Compound	Symmetry	Case	Method	Remark	Result
Cr$_{3}$LiC$_{4}$	R-3m	-	ML-DFT (r2SCAN)	-	predicted E$_{g}$ 0.00 eV
CrZr$_{31}$P$_{32}$	Pm-3m	-	ML-DFT-PBEsol	-	shear elastic modulus 82 GPa
GeO$_{2}$(100) (P4$_{2}$/mnm) with an YPO$_{4}$(110) (I4$_{1}$/amd) overlayer	-	-	ML-r²SCAN+rVV10	this method failed a lab check	separation work 0.88 J/m^2
BaCaZn$_{3}$Co$_{6}$Sn$_{3}$	P1	-	ML-DFT (r2SCAN)	-	electrical resistivity at 300 K 90 μΩ-cm
Fm-3m NaCl(100) on Pnma LaYO3(100)	-	-	ML-r²SCAN+rVV10 with HSE06 band edges	-	valence band discontinuity ΔE$_{v}$ (positive if higher in NaCl) -1.56 eV
Ca$_{3}$Cd$_{7}$CuO$_{11}$	P-1	-	ML-DFT (r2SCAN)	-	static relative permittivity 17.4
SrCa2V4Cr2Ge18	C222	-	ML-DFT (r2SCAN)	-	shear elastic modulus 67 GPa
interface between Ca(001) and Ni$_{2}$Si(100) (Co2Si type)	-	-	ML-r²SCAN+rVV10	this method failed a lab check	ideal work of separation (W$_{sep}$) 2.36 J/m^2
Ag2CdSnSe2O2	P4/n	(001) surface	ML-r²SCAN+rVV10	-	valence band maximum below the vacuum level 5.69 eV
GeS$_{2}$	P4$_{2}$/nmc	tungsten on the germanium site	ML-DD-RSH-CAM	further charges may be stable	(0/-1) thermodynamic transition level above the valence band edge 2.15 eV
amorphous La-W-O (cation ratio La:W = 85:15)	-	-	ML-r²SCAN+rVV10	a learned potential made the glass	Young modulus 74 GPa
B10IrSb5	I422	-	ML-DFT (r2SCAN)	-	enthalpy of formation 0.20 eV atom⁻¹
SnWO$_{3}$	P2$_{1}$/c	-	ML-r²SCAN+U and HSE06	-	high-frequency dielectric constant ε$_{∞}$ 7.65
Hf3Ti3Tl2O2	Cmcm	-	ML-DFT (r2SCAN)	-	enthalpy of formation -1.16 eV atom⁻¹
interface between Ta(110) and SrSnO$_{3}$(001) (orthorhombic perovskite type)	-	-	ML-r²SCAN+rVV10	this method failed a lab check	ideal work of separation (W$_{sep}$) 3.80 J/m^2
TiAl3 on c-BN(110)	-	-	ML-DFT (r2SCAN)	-	areal energy density of the interface 3.17 J/m^2
junction between In$_{0.6875}$Al$_{0.3125}$As$_{0.6875}$Sb$_{0.3125}$ and In$_{0.625}$Ga$_{0.375}$As grown on In$_{0.5}$Ga$_{0.5}$Sb(001)	-	-	ML-HSE06+SOC	this method failed a lab check	conduction band discontinuity ΔE$_{c}$ (positive if higher in In$_{0.625}$Ga$_{0.375}$As) -0.47 eV
amorphous Si-Al-Mg-Zn-O (cation ratio Si:Al:Mg:Zn = 67:14:11:8)	-	-	ML-r²SCAN+rVV10	a learned potential made the glass	Young modulus 75 GPa
Ti2GeSi	Pmn21	(110) surface	ML-DFT (r2SCAN)	-	surface energy per unit area 1.64 J/m^2
SrGa$_{2}$O$_{4}$	P6$_{3}$	-	ML-r²SCANh	without LO-TO splitting	ω$_{max}$(Γ) 810 cm⁻¹
a-SiO$_{2}$/a-HfO$_{2}$ interface with Ta–La oxide interlayer (cation ratio 75:25)	-	-	ML-DFT (r2SCAN)	a learned potential made the glass; this method failed a lab check; the HfO2 is largely crystalline	shift in threshold voltage -0.264 V
BaBeSe$_{2}$	Pnma	beryllium monovacancy, at the chemical potential limit most favorable to the defect	ML-r²SCAN+rVV10 with HSE06 band edges	further charges may be stable	ΔH$_{f}$ (E$_{F}$ = E$_{VBM}$ + E$_{g}$/2) 0.12 eV
K$_{4}$Rb$_{4}$La$_{3}$Ce$_{2}$Y$_{3}$Te$_{16}$	R3c	-	ML-r²SCAN+rVV10	-	electron band mass 8.3 m_e
SmTaB$_{4}$	Pbam	neutral tantalum monovacancy, under tantalum-rich conditions	ML-DFT (r2SCAN)	-	defect formation enthalpy ΔH$_{f}$ 4.50 eV
Ni$_{2}$Os$_{2}$N	I-43m	(110)-oriented surface	ML-DFT (r2SCAN)	-	WF 5.09 eV
K2HfO3	P63/mcm	-	ML-DFT (r2SCAN)	-	static relative permittivity 12.4
ScTiAs	P4/nmm	-	ML-DFT-PBEsol	-	shear elastic modulus 67 GPa
SrAg$_{2}$Ga$_{2}$	C2/m	(20-1)-oriented surface	ML-r²SCAN+rVV10	-	WF 2.93 eV
Ge	P6$_{3}$/mmc	chromium on a lattice site	ML-hybrid DFT (HSE06)	further charges may be stable	(0/-1) thermodynamic transition level above the valence band edge 0.17 eV
amorphous Co53P27Si20	-	-	ML-DFT (r2SCAN)	a learned potential made the glass	energy of formation from the elements -0.27 eV atom⁻¹
Y$_{2}$ZnTiO$_{6}$	P2$_{1}$/c	-	ML-r²SCAN+U and HSE06	-	static relative permittivity 28.2
Cs$_{8}$Cd$_{2}$Sn$_{3}$As$_{3}$P$_{5}$	P-1	cadmium-on-phosphorus antisite defect, at the chemical potential limit most favorable to the defect	ML-r²SCAN+rVV10 with HSE06 band edges	further charges may be stable	ΔH$_{f}$ (E$_{F}$ = E$_{VBM}$ + E$_{g}$/2) 1.23 eV